Machine-learning estimates, not calculations

AlN in P63mc, Pd migration by the interstitial mechanism, wurtzite, charge +2 by ML-r2SCAN meta-GGA -> migration barrier 1.51 eV
4H-SiC, C_Si–Cl_i center by ML-estimated HSE06 hybrid DFT -> binding energy (positive if they attract) (C_Si(0) + Cl_i(+1) → C_Si–Cl_i(+1)) 1.52 eV
GaAs, Be_Ga–Te_As center by ML-predicted HSE06 hybrid DFT -> binding energy (positive if they attract) (Be_Ga(-1) + Te_As(+1) → Be_Ga–Te_As(0)) 0.48 eV
alpha-Al2O3 in R-3c, S on O's site next to interstitial Al by estimated HSE06 hybrid DFT (remark: shallow levels aren't counted) -> transition level above valence band (+5/+3) 0.63 eV
wurtzite GaN in P63mc, Cl on N's site next to Ta on Ga's site by estimated HSE06 hybrid DFT (remark: shallow levels aren't counted) -> transition level above valence band (+4/+2) 1.57 eV
bulk 2H-WSe2, diffusion of interstitial vanadium, doubly positive by surrogate r2SCAN meta-GGA -> migration barrier 1.48 eV
rhombohedral LaAlO3 in R-3c, Nb on La's site next to Se on O's site by estimated HSE06 hybrid DFT -> binding energy (positive if they attract) (between neutral defects) 0.68 eV
zinc-blende Si0.5Ge0.5 in No. 216, C_Si–Zn_Ge center, alloy with ordered site occupancy by surrogate HSE06 hybrid DFT -> binding energy (positive if they attract) (C_Si(0) + Zn_Ge(-2) → C_Si–Zn_Ge(-2)) 0.3 eV
β-Ga2O3, Li_Ga–Va_Ga center by estimated HSE06 hybrid DFT (remark: shallow levels aren't counted) -> transition level above valence band (-2/-3) 2.31 eV
Si, C_Si–Si_i center by ML-predicted HSE06 hybrid DFT (remark: shallow levels aren't counted) -> transition level above valence band (+2/0) 0.34 eV
alpha-quartz SiO2 in P3221, S on O's site next to Y on Si's site by estimated HSE06 hybrid DFT -> binding energy (positive if they attract) (between neutral defects) 2.06 eV
monoclinic HfO2 in No. 14, Ti_Hf–Fe_i center by ML-HSE06 hybrid DFT -> binding energy (positive if they attract) (between neutral defects) 0.66 eV
h-BN in No. 194, F_N–Mo_B center by ML-HSE06 hybrid DFT -> binding energy (positive if they attract) (F_N(-1) + Mo_B(-1) → F_N–Mo_B(-2)) 3.58 eV
zinc-blende CdTe in F-43m, Ag on Cd's site next to N on Te's site by ML-estimated HSE06 hybrid DFT -> binding energy (positive if they attract) (between neutral defects) 0.07 eV
AlAs, S_As–C_i center by estimated HSE06 hybrid DFT (remark: shallow levels aren't counted) -> transition level below conduction band (+1/0) 1.17 eV
zircon-type HfSiO4, Be_Hf–La_Hf center by ML-estimated HSE06 hybrid DFT -> binding energy (positive if they attract) (Be_Hf(+1) + La_Hf(-1) → Be_Hf–La_Hf(0)) 1.43 eV
Ge, diffusion of interstitial chlorine, singly negative by estimated r2SCAN meta-GGA -> migration barrier 1.24 eV
MgO, B_Mg–F_i center by surrogate HSE06 hybrid DFT (remark: shallow levels aren't counted) -> transition level above valence band (+1/0) 0.72 eV
rutile TiO2 in No. 136, Al_Ti–Hf_Ti center by surrogate HSE06 hybrid DFT -> binding energy (positive if they attract) (Fermi level at mid-gap) -0.05 eV
InGaZnO4 in P2/m, Ga on Zn's site next to interstitial Cr, an ordered alloy by ML-HSE06 hybrid DFT (remark: shallow levels aren't counted) -> transition level above valence band (+3/+2) 1.49 eV
In2O3 in Ia-3, Pd migration by the interstitial mechanism, bixbyite, charge +4 by ML-HSE06 hybrid DFT -> migration barrier 1.68 eV
C in Fd-3m, S migration by the vacancy mechanism, diamond-cubic, on C's site, paired with a vacancy of C, charge +1 by ML-predicted r2SCAN meta-GGA -> migration barrier 8 eV
cubic CeO2, F_O–Zn_Ce center by estimated HSE06 hybrid DFT -> binding energy (positive if they attract) (F_O(+1) + Zn_Ce(+1) → F_O–Zn_Ce(+2)) 0.35 eV
Au, gold-vacancy-assisted migration of gold-site molybdenum by ML-estimated r2SCAN meta-GGA -> migration barrier 1.04 eV